Surrogate-model predictions

{"formula": "rhombohedral AlLaO3", "sg": "R-3c", "case": "B–Sn defect pair (B_Al–Sn_La)", "xc": "estimated HSE06", "complex binding energy (B_Al (q = 0) + Sn_La (q = -1) → (B_Al–Sn_La) (q = -1), positive means attraction) [eV]": 0.24}
{"formula": "α-Al2O3", "sg": "R-3c", "case": "Hf on Al's site next to interstitial Cu", "xc": "ML-predicted HSE06", "complex binding energy (Hf_Al (q = -1) + Cu_i (q = -1) → (Hf_Al–Cu_i) (q = -2), positive means attraction) [eV]": 1.55}
{"formula": "4H-SiC", "sg": "P63mc", "case": "B on C's site next to interstitial F", "xc": "surrogate HSE06", "complex binding energy (neutral pair from neutral constituents, positive means attraction) [eV]": 3.18}
{"formula": "wurtzite GaN", "sg": "P63mc", "case": "P on N's site next to interstitial Ni", "xc": "surrogate HSE06", "complex binding energy (P_N (q = 0) + Ni_i (q = 0) → (P_N–Ni_i) (q = 0), positive means attraction) [eV]": 0.26}
{"formula": "cubic BN", "case": "B-site Mg complexed with interstitial vanadium", "xc": "estimated HSE06", "complex binding energy (Mg_B (q = -1) + vanadium_i (q = +3) → (Mg_B–vanadium_i) (q = +2), positive means attraction) [eV]": 3.19}
{"formula": "zinc-blende AlAs", "case": "diffusion of the Si_As-Vac_As complex, charge state -2", "xc": "surrogate HSE06", "migration barrier [eV]": 2.72}
{"formula": "zinc-blende Si0.5Ge0.5", "case": "S–Fe defect pair (S_Si–Fe_i), atomically ordered alloy", "xc": "ML-predicted HSE06", "remark": "shallow levels aren't counted", "(+1/0) CTL above the VBM [eV]": 0.58}
{"formula": "diamond (C)", "case": "Mg–Se defect pair (Mg_C–Se_C)", "xc": "ML-estimated HSE06", "complex binding energy (neutral pair from neutral constituents, positive means attraction) [eV]": 6.79}